Q: What does ML-r2SCAN+rVV10 give for CuAuHg in F-43m, cubic?
A: The formation energy is 0.10 eV/atom.

Task: estimate the ML-r2SCAN result for Y₇Sn₇As₂At₇S₂₄ in R32, rhombohedral.
Answer: electron effective mass m* 0.65 m0

Q: What does ML-r2SCAN+U give for InCoI₂F in P4/mmm, tetragonal?
A: The electron effective mass m* is 2.11 m0.

Task: estimate the ML-r2SCAN result for Mn₈Cu₃Ga₅ in P4/mmm, tetragonal.
Answer: bulk modulus B0 99 GPa

Task: estimate the ML-r2SCAN with HSE06 band edges result for WIr on a Si(001) substrate, with interfacial P (remark: this method failed a lab check).
Answer: electron barrier height 0.52 eV

Q: What does ML-r2SCAN give for amorphous Zr₆₂Si₂₃B₁₅ alloy (at.%) (remark: a learned potential made the glass; the modulus is about 15% above a fully relaxed glass's)?
A: The modulus of elasticity is 125 GPa.

Q: What does ML-r2SCAN, quasi-harmonic to first order give for TiBe6Ge2O12 in P-1?
A: The r²SCAN orientation-averaged coefficient of linear thermal expansion at 300 K is 3.1 10⁻⁶/K.

Task: estimate the ML-r2SCAN+rVV10 with HSE06 band edges result for Fm-3m Ir₂P(100) on Fm-3m BaS(100) (remark: this method failed a lab check).
Answer: electron barrier height 0.52 eV

Task: estimate the ML-r2SCAN result for the (010) surface of Ru2Rh5O10 in P21/m.
Answer: E_surf 1.64 J/m^2

Task: estimate the ML-r2SCAN result for La4ZrSiS2O8 in R-3 (at 300 K).
Answer: lattice thermal conductivity without isotope scattering 2.19 W/mK

Task: estimate the ML-r2SCAN with HSE06's shift result for amorphous As15Ge4S77Te4 (remark: a learned potential made the glass; this method failed a lab check).
Answer: estimated Tauc-plot optical bandgap 1.98 eV

Q: What does ML-r2SCAN+rVV10 give for Mg₄Se₃S in Pmn2₁, orthorhombic?
A: The bulk modulus B0 is 54 GPa.

Q: What does ML-r2SCAN+rVV10 with HSE06 band edges give for Pt₃Sn(111) on top of scheelite-structured CaWO₄(112)?
A: The electron barrier height is 1.87 eV.

Q: What does ML-r2SCAN+rVV10 with HSE06 band edges give for Fm-3m Pt(111) on Fm-3m GeTe(100) (remark: this method failed a lab check)?
A: The electron barrier height is 0.40 eV.

Task: estimate the ML-r2SCAN on a learned potential's paths result for aluminum vacancy (V_Al) diffusion in Pr₇Al₁₄Zn₁₄Fe in Cm, monoclinic (path: the easiest).
Answer: migration energy barrier 0.92 eV

Task: estimate the ML-r2SCAN result for BiSc₁₆In₁₅O₄₈ in R3, rhombohedral.
Answer: static dielectric constant ε0 18.0